Learned estimates of DFT results for real and hypothetical materials:

ML-r2SCAN+rVV10 with HSE06 band edges run on Cd4S3Se (P-43m), S_{Cd} center (remark: further charges may be stable) finished: (+1/0) defect level above the top of the valence band = 0.6 eV